Surrogate-model predictions for possibly hypothetical materials (not calculations).

Zr2CdIn30Sn2As34 [P2/m]
functional: ML-r2SCAN+rVV10
G: 26.2 GPa

TaRh4 [I4/m], (110) surface
functional: ML-r²SCAN
surface energy γ: 2.67 J/m2

Ag5Au4Sn [P-1]
functional: ML-r²SCAN
predicted energy gap: 0.00 eV

Zn2BeTe2Se [Cmc21]
functional: ML-r²SCAN
high-frequency dielectric constant ε_∞ (r2SCAN): 7.03

C14H18BrF2PO3 [P21]
functional: ML-r2SCAN+rVV10
electron effective mass m*: 7.8 m0

Mg5AgGa2 [Pbam]
functional: ML-r²SCAN
ω_p: 5.96 eV

Ba2LaSbO6 [R-3], substitutional nitrogen on the oxygen site (NO), at the defect's most favorable μ limit
functional: ML-r2SCAN with HSE06 band edges
remark: further charges may be stable
formation energy (E_F = E_g/2): 2.42 eV

iridium ditelluride on top of H-terminated diamond(100)
functional: ML-r2SCAN with HSE06 band edges
remark: this method failed a lab check
electron injection barrier: 4.91 eV